* Sr₃NiSb₂O₉ [P6₃/mmc], absolute temperature 300 K: ML-r2SCAN+U percent of heat-carrying phonon scattering due to four-phonon processes 25.2
* Ta₁₄MnFe₈Ir [C2/m]: ML-PBEsol largest atomic magnetic moment 0.96 μB